Output of a DFT surrogate for real and hypothetical materials.

Cu2PdBr (I-42d, tetragonal) by ML-r2SCAN → estimated band gap 0.00 eV
Ti2Ga8SiC (P4/nmm, tetragonal) by ML-r2SCAN → formation energy -0.19 eV/atom
La2AgRhS5 (Pnma) by ML-r2SCAN (remark: without LO-TO splitting) → highest zone-center phonon frequency 349 cm-1
LiZrCu4(100) (F-43m, cubic) by ML-r2SCAN → work function 3.86 eV